crystal & symmetry & theory & remark & result \\
\hline
Al0.6875Ga0.3125Sb/InAs0.75Sb0.25 on Al0.5625Ga0.4375Sb(110) & - & ML-HSE06 + spin-orbit coupling & this method failed a lab check & valence band step from InAs0.75Sb0.25 to Al0.6875Ga0.3125Sb 0.05 eV \\
amorphous Ti0.9Dy0.1O1.95 on monolayer WS2 & - & ML-r2SCAN with hybrid band edges & a learned potential made the glass; this method failed a lab check; 4f levels left out & conduction band step from WS2 to Ti0.9Dy0.1O1.95 0.19 eV \\
film of Ti3Pt5 on diamond(111) & - & ML-r2SCAN with HSE06 band edges & this method failed a lab check & Schottky barrier to the conduction band 4.00 eV \\
CuC2NH2Br in bilayer form & - & ML-r2SCAN+rVV10 & this method failed a lab check & work of separation 0.269 J m⁻² \\
MnTaTe4 & No. 12 & ML-r2SCAN & - & intrinsic resistivity at 300 K 97 uOhm cm \\
film of Hf5Ge3 on AlGaN2(10-10) & - & ML-r2SCAN & - & areal energy density of the interface 0.62 J m⁻² \\
LiHgCoCl6 & No. 14 & ML-r2SCAN+U & without LO-TO splitting & maximum zone-center phonon frequency (no LO-TO splitting) 359 cm-1 \\
film of cubic YNi2(100) on TiO2(112) [I41/amd] & - & ML-r2SCAN+rVV10 with HSE06 band edges & this method failed a lab check & Schottky barrier to the conduction band 0.14 eV \\
MoTi3 & Fm-3m & ML-r2SCAN, from the Fermi surface & - & mean plasma frequency 5.44 eV \\
NaLaAs & No. 194 & ML-r2SCAN & - & E_f -1.00 eV/atom \\
amorphous Si77Ta23 & - & ML-r2SCAN & a learned potential made the glass & mass per unit volume 7.01 g cm⁻³ \\
YIn3Se4F4 & No. 10 & ML-HSE06 & - & high-frequency dielectric constant ε∞ 5.17 \\
NiAuF5 & P-1 & ML-HSE06 & - & high-frequency dielectric constant ε∞ 2.76 \\
MgSn2Tl & P4/mmm & ML-r2SCAN, quasi-harmonic to first order & - & direction-averaged linear expansion coefficient αL(300 K) computed with the r2SCAN functional 25.9 ×10⁻⁶ K⁻¹ \\
tetragonal LaOBr(001)/cubic Bi2Ru2O7(111) & - & ML-r2SCAN+rVV10 & this method failed a lab check & work of separation 0.44 J m⁻² \\
Si15O8N14 (010) & No. 36 & ML-r2SCAN & - & ionisation energy 6.14 eV \\
a-Ge-S-Sb-Si (32 at.% S, 28 at.% Sb and 3 at.% Si, balance Ge) & - & ML-r2SCAN with HSE06's shift & a learned potential made the glass; this method failed a lab check & predicted Tauc bandgap Eg 0.46 eV \\
BaCaSn2O6 & No. 38 & ML-r2SCAN & - & high-frequency dielectric constant ε∞ 3.96 \\
amorphous zirconium indium gallium oxide (Zr0.38In0.32Ga0.3O1.69) & - & ML-r2SCAN+rVV10 & a learned potential made the glass & formation energy per atom -2.61 eV/atom \\
amorphous phosphorus hafnium oxide (P0.56Hf0.44O2.28) & - & ML-r2SCAN with HSE06's shift & a learned potential made the glass; this method failed a lab check & predicted Tauc bandgap Eg 6.36 eV \\
Zr2InSb3 & P-4m2 & ML-r2SCAN & - & predicted band gap 0.00 eV \\
β-(Al0.75Ga0.25)2O3–β-Ga2O3 heterointerface, coherently strained to (010)-oriented β-Ga2O3 & - & an ML model of a dielectric-dependent hybrid + spin-orbit coupling & this method failed a lab check & conduction band step from β-Al1.5Ga0.5O3 to β-Ga2O3 -1.45 eV \\
orthorhombic SrRuO3(010)/orthorhombic NbB(111) & - & ML-r2SCAN+rVV10 & this method failed a lab check & work of separation 4.20 J m⁻² \\
Sc8CuC4 & P-1 & ML-HSE06 & - & predicted band gap 0.00 eV \\
Ag(001) coating on WB(112) & - & ML-r2SCAN+rVV10 & this method failed a lab check & work of separation 2.35 J m⁻² \\
InAsSe3 & No. 31 & ML-r2SCAN+rVV10 & - & predicted band gap 0.67 eV \\
P42/mnm RuIn3(101) on F-43m GaN(100) & - & ML-r2SCAN+rVV10 with HSE06 band edges & - & valence band step from GaN to RuIn3 1.76 eV \\
amorphous SiO2/HfO2 gate stack with 75% Tc–25% Eu oxide dipole layer & - & ML-r2SCAN & a learned potential made the glass; this method failed a lab check; the HfO2 is largely crystalline & change in threshold voltage -0.282 V \\
Ni8Zn & No. 2 & ML-r2SCAN+rVV10 & - & predicted band gap 0.00 eV \\
ScAlPa2O6 & P1 & ML-r2SCAN+U and HSE06 & - & static dielectric constant 24.2 \\
ScSn2 on AlN(0001) & - & ML-r2SCAN & - & areal energy density of the interface 1.30 J m⁻² \\
Sr2SnGe2 & No. 65 & ML-r2SCAN & - & ωp 4.16 eV \\